Every entry in this file is a machine-learned estimate of what the listed functional would return, not a calculated or measured result. Some random noise has been added.

With the surrogate r²SCAN+rVV10 functional, the work of separation for an overlayer of W (110) on niobium monoxide-structured NbO (110) with 0.43 ML of boron at the buried interface (remark: this method has passed no lab check, and failed one on pairs that react) works out to about 4.5 J/m^2.
With surrogate r2SCAN meta-GGA, the segregation energy (final minus initial energy as the dopant leaves the semiconductor interior for the best interface site) for interstitial nickel at the interface between Mg2La and Si (111) (remark: an idealized interface) is -2.1 eV.
Here the binding energy (positive if they attract) (between neutral defects) for the Bi(Si)-Y(Si) associate in zinc-blende SiGe (F-43m, ordered alloy) is given by surrogate HSE06 hybrid DFT as 1.7 eV.
For an extra sodium atom between lattice sites at the boundary between Ge (100) and a film of YSn3 (remark: an idealized interface), the surrogate r2SCAN meta-GGA segregation energy (final minus initial energy as the dopant leaves the semiconductor interior for the best interface site) is -1.5 eV.
According to surrogate HSE06 hybrid DFT, the binding energy of the complex (energy cost of separating the pair) for neutral pair from neutral constituents for interstitial N next to interstitial Na in CuAu-I ordered InGaAs2 (P-4m2, an ordered alloy) equals about 1.39 eV.
For the Al3Sc (111)-on-B-terminated aluminium diboride-structured VB2 (0001) interface carrying 0.38 ML of boron (remark: this method has passed no lab check, and failed one on pairs that react), we find the surrogate r²SCAN+rVV10 relaxed film-substrate work of separation to be 2.5 J/m^2.
Surrogate r2SCAN meta-GGA puts the dopant segregation energy (positive if the dopant prefers the semiconductor interior to every interface site) for nitrogen on the Si sublattice at the interface of TiN on Si (100) (remark: an idealized interface) at -2.3 eV.
The short answer is that the surrogate HSE06 hybrid DFT total cluster binding energy for the vacancy-dopant cluster BSb2V in germanium (remark: all defects neutral) is about 3.3 eV.
